Estimated by a model fitted to DFT

crystal & functional & remark & work of interfacial separation [J/m2] \\
\hline
hexagonal BaAgSb(10-10) on orthorhombic CsCuO(100) & surrogate r²SCAN+rVV10 & - & 0.68 \\
cubic TbMg(110) on cubic YPt2(110) & surrogate r²SCAN+rVV10 & - & 3.17 \\
hexagonal Pt2Ge(11-21) on cubic Rb2Se(111) & surrogate r²SCAN+rVV10 & this method failed a lab check: work of separation & 0.56 \\
cubic Cu(111) on tetragonal YSi2(103) & surrogate r²SCAN+rVV10 & - & 2.39 \\
hexagonal Hf3Al3C5(0001) on hexagonal LaCu2(10-11) & surrogate r²SCAN+rVV10 & - & 2.61 \\
cubic Ag(100) on rhombohedral KHoS2(0001) & surrogate r²SCAN+rVV10 & this method failed a lab check: work of separation & 0.29 \\
P21/m NbSe3(001) on Pm-3m LaPb3(110) & surrogate r²SCAN+rVV10 & - & 1.23 \\
cubic Ni(100) on tetragonal SrMoO4(001) & surrogate r²SCAN+rVV10 & this method failed a lab check: work of separation & 1.18 \\